Surrogate-model predictions

estimated HSE06 run on rhombohedral lanthanum aluminium oxide (R-3c, No. 167), complex of substitutional magnesium on the aluminum site and substitutional scandium on the lanthanum site (remark: shallow levels aren't counted) finished: acceptor level (0/−) above E_v = 0.5 eV